Surrogate-model predictions for real and hypothetical materials:

ML-DFT-HSE06 run on K2YAg3F11 (Fmmm) finished: predicted energy band gap = 1.23 eV
ML-r2SCAN+rVV10 with HSE06 band edges run on cubic Co2MnSi (111)/orthorhombic SrZnO2 (100) interface (remark: this method failed a lab check) finished: electron Schottky barrier = 1.36 eV
ML-DFT-r2SCAN run on RuNb4Te8 (P63/mmc) finished: B0 = 68 GPa
ML-DFT-r2SCAN run on AcZnSbO (P4/nmm), Sb and Zn on each other's sites, charge: 0 finished: energy required to interchange two atoms on nearby lattice sites = 3.54 eV
ML-r2SCAN+rVV10 run on amorphous Ge49In15Te18Se18 (remark: a learned potential made the glass) finished: ρ = 5.47 g cm⁻³
ML-DFT-r2SCAN run on CuAuF6 (P21/c) finished: predicted energy band gap = 0.32 eV
ML-DFT-r2SCAN run on CdTi4S8 (F-43m), neutral point defect V_Cd, Cd-rich finished: E_form = 1.65 eV
ML-DFT-r2SCAN run on Ti4C3 (C2/m) finished: bulk resistivity at room temperature = 27.3 uOhm cm